KRbSe2 in P-62m; ML-r2SCAN+rVV10; hole mass: 2.45 m_e
Hg2TlKCsFrBr8 in No. 2; ML-r2SCAN+rVV10; hole mass: 1.73 m_e
Mg5Sr7Si8O28 in No. 8; ML-r2SCAN; hole mass: 11.6 m_e
Re2Al2UZr14O38 in No. 12; ML-r2SCAN; hole mass: 11.8 m_e
ZrCrLaBaO6 in No. 216; ML-r2SCAN+U; hole mass: 4.0 m_e
Rh2CsF7 in No. 15; ML-r2SCAN; hole mass: 10.2 m_e
BiAg2Cl5 in No. 15; ML-r2SCAN+rVV10; hole mass: 1.86 m_e
CoNa2F4 in No. 55; ML-r2SCAN+U; hole mass: 26.3 m_e
LaDyO3 in Pnma; ML-r2SCAN, averaged at 300 K, over all directions; mean hole mass: 1.99 mₑ
InSiSe in No. 166; ML-r2SCAN+rVV10; hole mass: 0.34 m_e
AgCeSrSe2Te in No. 63; ML-r2SCAN+rVV10; hole mass: 14.0 m_e
MoCrBiNaO8 in No. 143; ML-r2SCAN; hole mass: 2.75 m_e